Machine-learning estimates, not calculations

Within ML-estimated r²SCAN+rVV10, β-W(111)/rhombohedral RbSmO2(0001) (remark: this method failed a lab check: work of separation) is found to have a work of separation of 0.63 J/m².
Within ML-estimated r²SCAN+rVV10, cubic V3Sn(111)/trigonal CaMg2N2(0001) (remark: this method failed a lab check: work of separation) is found to have a work of separation of 2.53 J/m².
R-3c LaCuO3(01-12) on Pm-3m SrTiO3(100) was studied in ML-estimated r²SCAN+rVV10 (remark: this method failed a lab check: work of separation), where its work of separation equals 3.21 J/m².
D03 LaMg3(110)/orthorhombic ZnSiN2(010) was studied in ML-estimated r²SCAN+rVV10 (remark: this method failed a lab check: work of separation), where its work of separation equals 2.16 J/m².
tetragonal Bi2O2Te(103)/rhombohedral KErTe2(0001) was studied in ML-estimated r²SCAN+rVV10, where its work of separation equals 0.32 J/m².
Within ML-estimated r²SCAN+rVV10, B2 HoRh(110)/orthorhombic TcP3(100) (remark: this method failed a lab check: work of separation) is found to have a work of separation of 2.84 J/m².
hexagonal MnBi(10-10)/half-Heusler NbFeSb(110) was studied in ML-estimated r²SCAN+rVV10 (remark: this method failed a lab check: work of separation), where its work of separation equals 2.24 J/m².
Within ML-estimated r²SCAN+rVV10, Ba(110) bonded to rutile-type TiO2(110) (remark: this method failed a lab check: a work of adhesion's change between two substrates) is found to have a work of separation of 2.01 J/m².
Within ML-estimated r²SCAN+rVV10, P63/mmc NbSe2(0001) on R-3 MgTiO3(0001) (remark: this method failed a lab check: work of separation) is found to have a work of separation of 0.53 J/m².
monoclinic Ga2Se3(010)/rock-salt KH(110) was studied in ML-estimated r²SCAN+rVV10, where its work of separation equals 1.18 J/m².
Within ML-estimated r²SCAN+rVV10, Pm-3m PrHg(110) on P-3m1 PtSe2(0001) is found to have a work of separation of 1.52 J/m².
Within ML-estimated r²SCAN+rVV10, α-MoGe2(001)/fcc Cu(100) is found to have a work of separation of 3 J/m².